Estimates, from a fitted model

# ML-estimated Debye temperature [K]; ML-estimated formation enthalpy [eV/atom]; ML-estimated Young's modulus [gigapascals]
HfN0.7O0.3: 380, -2.2, 340
ZrNiSi: 510, -0.9, 260
YMoAsO: 330, -1.9, 130
orthorhombic AlCoB (Cmcm): 680, -0.38, 280
Ti0.85Ge0.15O0.935: 600, -2.7, 240
HoCuGe2: 310, -0.60, 120
NdFe2.69Ga9.31: 340, -0.32, 140
Ca2Sb2O2Te3: 200, -1.5, 50
MgInPd: 240, -0.55, 78
Sr2Cd2CuP2O2: 270, -1.4, 100
FeOsGa: 370, -0.10, 250
Nb0.96Hf0.04: 270, -0.03, 90
CePrP2Ru2: 290, -1.2, 140
GdTi6Si6: 570, -0.78, 230
Te2GaI: 150, -0.37, 28
La3Ir4Ge4: 240, -0.9, 130
Ba0.92Ni4Sb7.52Sn4.48: 260, -0.30, 110
CrCdSnP3: 290, -0.21, 100
SrGe3Au: 260, -0.41, 79
Rb2ZrZnSb2: 170, -0.58, 39
CaFeGa: 290, -0.25, 80
YGaFe: 320, -0.45, 120
SbF5 (antimony pentafluoride): 230, -2.3, 34
YPd2Sn0.25Sb0.75: 210, -1.0, 73
LiN: 580, -0.33, 90
orthorhombic YbAsRh (Pnma): 230, -1.1, 130
orthorhombic Mg5Sn3S12 (Pmc2_1): 330, -1.1, 72
CrKP2: 290, -0.46, 56
Ba2YCu2.25K0.75O6.85: 390, -2.3, 150
SrLi2: 200, -0.02, 11
OOs3B2: 380, -0.40, 370
Fe2.62Ti0.3Sn1.02Te2: 230, -0.23, 76